# Approximate values from a learned model (not first-principles results)

ML-r2SCAN meta-GGA predicts that Ni7Zn2Al30Sr7Ba (P4/mmm, no. 123) has an ωp of 3.16 eV.
ML-r2SCAN meta-GGA predicts that Co4TiY2P3 (P-4m2, no. 115) has an ωp of 2.28 eV.
ML-r2SCAN+U gives Nb2SbO6 (Pnnm, no. 58) an ωp of 1.77 eV.
ML-r2SCAN meta-GGA gives PrCd (Pm-3m) an ωp of 4.09 eV.
ML-r2SCAN meta-GGA gives Sn3Co2 (C2/c, no. 15) an ωp of 2.23 eV.
ML-r2SCAN meta-GGA gives Pb2Pd7Co2Y (Fm-3m, no. 225) an ωp of 3.14 eV.
ML-r2SCAN meta-GGA gives InFeCa (P2/m, no. 10) an ωp of 3.09 eV.
ML-r2SCAN meta-GGA predicts that Co9Zn3Al4O2 (P4/mmm, no. 123) has an ωp of 2.86 eV.
ML-r2SCAN meta-GGA gives Ni4Ta5Sc3B20 (Pmm2, no. 25) an ωp of 3.01 eV.
ML-r2SCAN meta-GGA gives Al2RuCo (Fm-3m, no. 225) an ωp of 5.17 eV.
ML-r2SCAN meta-GGA predicts that SmIr2 (P63/mmc) has an ωp of 2.47 eV.
ML-r2SCAN meta-GGA gives GaNi2Au2 (P4/mbm, no. 127) an ωp of 4.76 eV.
ML-r2SCAN meta-GGA predicts that SrRuSi2 (Cmcm) has an ωp of 4.18 eV.
ML-r2SCAN meta-GGA gives AgCuBa4Se6S6 (C2/m, no. 12) an ωp of 1.71 eV.
ML-r2SCAN meta-GGA gives MgAl18InFe10 (P6/m) an ωp of 1.98 eV.
ML-r2SCAN meta-GGA gives In2ZnY2 (C2/m, no. 12) an ωp of 2.75 eV.